{"formula": "Sc-Si-Al-O glass (cation ratio Sc:Si:Al = 60:35:5)", "xc": "ML-r²SCAN", "remark": "a learned potential made the glass", "formation energy per atom [eV per atom]": -3.36}